formula & symmetry & functional & CBM effective mass [m_0] \\
\hline
K3HBrCl & P21/m & ML-r2SCAN+rVV10 & 0.8 \\
CuPS$_2$ & Cm & ML-r2SCAN+rVV10 & 0.6 \\
CaU$_2$O$_6$ & Immm & ML-r2SCAN+U & 4 \\
Hf$_2$TaO$_5$N & P2$_1$/c & ML-r²SCAN & 1.9 \\
Li5BiO4 & C2/m & ML-r²SCAN & 0.9 \\
Rb$_6$Sr$_4$Se$_7$O$_{21}$ & C2/m & ML-r²SCAN & 4 \\
C$_{21}$H$_{14}$N$_4$ & P$\bar{1}$ & ML-r2SCAN+rVV10 & 6 \\
SCGO (SrGa$_3$Cr$_9$O$_{19}$) & - & ML-r2SCAN+U & 3 \\
Ca$_2$AgIrO$_6$ & P1 & ML-r²SCAN & 3 \\
La4PdO8 & Cmmm & ML-r2SCAN+U & 2.2 \\
Na$_2$VCr$_3$Cd$_2$Cu$_6$S$_{12}$ & P$\bar{1}$ & ML-r²SCAN & 5 \\
Cu$_2$CoGa$_3$(PO$_4$)$_6$ & R3 & ML-r2SCAN+U & 12 \\
ArBi$_2$Sb$_2$Se$_{10}$ & Ibam & ML-r2SCAN+rVV10 & 0.4 \\
ScNbO4 & Cmmm & ML-r²SCAN & 0.9 \\
GaGe$_2$TeAuSe$_4$ & Cc & ML-r2SCAN+rVV10 & 0.4 \\
TaBi$_2$NO$_8$ & P2$_1$/c & ML-r²SCAN & 1.1 \\
Cs2Ag2UTe4 & C2/m & ML-r2SCAN+rVV10 & 5 \\
Sr$_4$FeTa$_{10}$O$_{30}$ & Imm2 & ML-r2SCAN+U & 0.8 \\
CoSn$_3$F$_3$ & Pm$\bar{3}$m & ML-r2SCAN+rVV10 & 0.5 \\
Sc$_2$(Ir$_2$O$_4$)(HPO$_3$)$_2$·4H$_2$O & P$\bar{1}$ & ML-r²SCAN & 4 \\
Ba$_2$YInSe$_5$ & Cmc2$_1$ & ML-r²SCAN & 0.27 \\
Mg$_2$CdI$_6$ & P$\bar{3}$1m & ML-r2SCAN+rVV10 & 0.6 \\
CdYGaO$_4$ & Pnma & ML-r²SCAN & 0.4 \\
Al7Se10 & R32 & ML-r2SCAN+rVV10 & 0.9 \\
Cs2Ru(BrO)(C2O4)Cl3 & P-1 & ML-r²SCAN & 18 \\
C$_{14}$Na$_{14}$Ta$_2$O$_4$Po & P$\bar{1}$ & ML-r2SCAN+rVV10 & 1.6 \\
ZnIr$_2$S$_5$ & C2/m & ML-r2SCAN+rVV10 & 1.1 \\
CdIBr & Ima2 & ML-r2SCAN+rVV10 & 0.3 \\
BiSnO$_2$F & P2$_1$/m & ML-r²SCAN & 0.6 \\
HgAuF5 & P-1 & ML-r²SCAN & 1.7 \\
SrBe$_4$Sn$_3$SbF$_{19}$ & Pnnm & ML-r²SCAN & 1.7 \\
Ge$_8$H$_7$S$_3$NO$_2$ & R$\bar{3}$m & ML-r2SCAN+rVV10 & 0.7 \\